{"compound": "Au2HgIn(011) slab", "space_group": "Pmmn", "method": "ML-RPBE", "adsorption energy of OH by RPBE [eV]": 0.6}